Task: estimate the ML model of a learned potential result for amorphous Ge<sub>0.76</sub>Ta<sub>0.24</sub>O<sub>x</sub>.
Answer: ρ<sub>mass</sub> 4.15 g/cm3

Q: What does ML-r2SCAN on a learned potential's paths give for N migration by the vacancy mechanism in Ti11Cd4C2N5 (space group Cmmm) (path: the easiest)?
A: The migration barrier is 3.22 eV.

Task: estimate the ML-HSE06+SOC result for an AlAsP (12.5% P)/In<sub>0.1875</sub>Al<sub>0.8125</sub>As<sub>0.4375</sub>Sb<sub>0.5625</sub> heterostructure grown on In<sub>0.5625</sub>Al<sub>0.4375</sub>As(001) (remark: this method failed a lab check).
Answer: valence-band offset (AlAs<sub>0.875</sub>P<sub>0.125</sub> minus In<sub>0.1875</sub>Al<sub>0.8125</sub>As<sub>0.4375</sub>Sb<sub>0.5625</sub>) -0.58 eV

Q: What does ML-G0W0 with spin-orbit coupling give for NaNb<sub>2</sub>O<sub>8</sub>Sb (space group P2<sub>1</sub>/c)?
A: The estimated electronic band gap is 4.92 eV.

Task: estimate the ML model of the study of adsorption in HSE06+D4 (starting from r2SCAN's structures) result for the GaCo<sub>5</sub>Mn<sub>4</sub> (001) surface (space group P4/mmm).
Answer: HSE06+D4 adsorption energy of hydrogen -0.68 eV

Q: What does ML-r²SCAN give for the AuPdSr<sub>2</sub> (20-21) surface (space group P-3m1)?
A: The E<sub>vac</sub> − E<sub>F</sub> is 2.51 eV.

Task: estimate the ML-r2SCAN+rVV10 result for PbNa<sub>4</sub>Ge<sub>2</sub>Te<sub>6</sub> (space group C2) (temperature: 300).
Answer: mean κ<sub>lat</sub> at 300 K with no phonon–isotope scattering (r2SCAN phonon BTE) 0.49 W/mK

Task: estimate the ML-r²SCAN result for Au as a dilute alloying solute in Ti (space group P6<sub>3</sub>/mmc).
Answer: E<sub>sol</sub> relative to the pure solute element -0.86 eV